Surrogate-model predictions

Compound  Space group  Case  Theory  Remark  Result
sphalerite-type cadmium telluride  -  F(Te)-La(Cd) associate  ML-HSE06 hybrid DFT  shallow levels aren't counted  (2+/0) transition level above the valence band 1.04 eV
diamond cubic Si  Fd-3m  Ag on Si's site next to C on Si's site  ML-estimated HSE06 hybrid DFT  -  E_bind (n-type limit, EF = Ec, > 0 is attractive) 0.89 eV
silica  P3221, #154  Zn(i) diffusion, α-quartz, q=+1  estimated r2SCAN meta-GGA  -  migration barrier 0.08 eV
β-silicon nitride  -  B(Si)-Zn(Si) associate  surrogate HSE06 hybrid DFT  shallow levels aren't counted  (2−/3−) triple acceptor level above the valence band 2.5 eV
4H-silicon carbide  -  As(C)-C(Si) associate  ML-estimated HSE06 hybrid DFT  shallow levels aren't counted  (0/−) acceptor level above the valence band 3.04 eV
hexagonal La2O3  P-3m1  Ti on La's site next to interstitial Cr  ML-estimated HSE06 hybrid DFT  -  E_bind (Ti(La)[+] + Cr(i)[2+] → (Ti(La)-Cr(i))[3+], > 0 is attractive) 0.61 eV
2H-MoS2  P63/mmc  Sn on Mo's site next to interstitial Ni  ML-estimated HSE06 hybrid DFT  shallow levels aren't counted  (0/−) acceptor level below the conduction band 1.12 eV
gallium phosphide  F-43m, #216  V(Ga)-mediated Cd(Ga) diffusion, zinc-blende, q=-4  estimated HSE06 hybrid DFT  -  migration barrier 2.14 eV
monoclinic zirconia  P21/c, #14  Al(Zr)-Na(i) associate  ML-HSE06 hybrid DFT  shallow levels aren't counted  (+/0) donor level above the valence band 0.7 eV
theta-alumina  C2/m, #12  Ga(Al)-Cl(i) associate  ML-HSE06 hybrid DFT  shallow levels aren't counted  (2+/+) double donor level below the conduction band 6.3 eV
HZO  Pc, #7  Al(Zr)-Ge(Zr) associate, alloy with ordered site occupancy  estimated HSE06 hybrid DFT  -  E_bind (neutral pair from neutral constituents, > 0 is attractive) 0.4 eV
sinoite (disilicon dinitride oxide)  -  As(Si)-Ta(Si) associate  ML-HSE06 hybrid DFT  shallow levels aren't counted  (2−/4−) transition level above the valence band 6.56 eV